Surrogate-model predictions

hcp Tl(0001) covered by cubic LaB<sub>6</sub>(111) was studied in ML-r2SCAN+rVV10, where its work of separation equals 0.85 J/m². Within ML-r2SCAN+rVV10, Fd-3m Ti2C(100) on Pnnm CaBr2(010) (remark: this method failed a lab check: work of separation) is found to have a work of separation of 0.56 J/m². Within ML-r2SCAN+rVV10, δ-NbN(100) covered by cubic YPt<sub>3</sub>(111) is found to have a work of separation of 2.5 J/m². tetragonal Y<sub>2</sub>BiO<sub>2</sub>(001) covered by hexagonal LiPd(10-10) was studied in ML-r2SCAN+rVV10, where its work of separation equals 2.77 J/m². Within ML-r2SCAN+rVV10, C15 ZrW<sub>2</sub>(111) covered by bcc W(111) is found to have a work of separation of 5.69 J/m². Within ML-r2SCAN+rVV10, rhombohedral RbHoO<sub>2</sub>(10-11) covered by α-Pt<sub>2</sub>Si(101) (remark: this method failed a lab check: work of separation) is found to have a work of separation of 0.8 J/m². P213 CoSi(111) on Fm-3m Cu(100) was studied in ML-r2SCAN+rVV10, where its work of separation equals 3.28 J/m². orthorhombic V<sub>3</sub>B<sub>4</sub>(001) covered by tetragonal WB(112) was studied in ML-r2SCAN+rVV10, where its work of separation equals 5.49 J/m².